Calculated results with some random noise added

According to approximate HSE06, a H_i interstitial beside Y replacing a Ca atom in fluorite CaF2 (remark: the host may rearrange around Y_Ca–H_i(-1); the host may rearrange around Y_Ca–H_i(-2)) has a -1/-2 ionization level above the VBM of 9.3 eV. At the approximate HSE06 level, the Ge_Si-Mg_Si pair in β-Si3N4 (remark: Ge_Si–Mg_Si(-2) is lower with its parts further apart; Ge_Si–Mg_Si(-4) has rearranged away from the named sites; some electrons of Ge_Si–Mg_Si(-4) may be the host's own; Ge_Si–Mg_Si(-4) may not be converged) shows a transition level for -2/-4 relative to the VBM of 4.87 eV. At the approximate HSE06 level, C on O's site next to Y on Al's site in α-Al2O3 shows a 0/-1 level relative to the VBM of 4.77 eV. According to approximate HSE06, a H interstitial beside Li replacing an Al atom in wurtzite AlN has a ε(-1/-3) referenced to the valence band edge of 4.77 eV. According to approximate HSE06, Al on Ti's site next to interstitial H in anatase TiO2 has a ε(+1/0) above the valence band maximum of 0.52 eV. According to approximate HSE06, Nb on Zr's site next to interstitial O in monoclinic ZrO2 in P21/c (remark: Nb_Zr–O_i(+1) is lower with its parts further apart) has a transition level above valence band (+1/-1) of 2.09 eV. At the approximate HSE06 level, a nitrogen interstitial in m-HfO2 (remark: N_i can rearrange into a lower defect) shows an energy of the +3/+2 transition above the valence band top of 0.74 eV. According to approximate HSE06, substitutional Ti on the Ga site directly beside S substituting for O in beta-Ga2O3 in C2/m has a +1/0 charge-state transition energy above the VBM of 3.9 eV. According to approximate HSE06, a complex of a V_Al vacancy and an arsenic vacancy in zinc-blende AlAs has a transition level above valence band (+2/+1) of 0.25 eV. At the approximate HSE06 level, a nearest-neighbor pair of an O vacancy and a vacancy on the O site in wurtzite BeO in P63mc (remark: v_O–v_O(-4) may not be converged) shows a transition level above valence band (-2/-4) of 8.59 eV. According to approximate HSE06, a Cl_C substitution next to an extra, interstitial O atom in 4H-SiC in P63mc has a ε(+1/0) referenced to the valence band edge of 3.33 eV. At the approximate HSE06 level, interstitial H in bulk 2H-WS2 shows a ε(0/-1) − E_V of 0.88 eV. At the approximate HSE06 level, Al on the Zr site next to W at a Hf site in Hf0.5Zr0.5O2 in hafnia's polar orthorhombic form, with Hf and Zr in alternate (001) planes shows a ε(0/-1) above the valence band maximum of 3.78 eV. According to approximate HSE06, the S_O-Zr_Si pair in low quartz (SiO2) (remark: the host may rearrange around S_O–Zr_Si(+2)) has a +2/+1 level relative to the VBM of 1.31 eV. According to approximate HSE06, C on the B site in bulk hexagonal BN has a thermodynamic 0/-1 level above the valence band of 5.67 eV. According to approximate HSE06, a vacant La site adjacent to a single F atom replacing O in A-La2O3 (remark: the host may rearrange around F_O–v_La(+1); the host may rearrange around F_O–v_La(0); F_O–v_La can rearrange into a lower defect) has a (+1/0) level measured from the valence band maximum of 0.91 eV.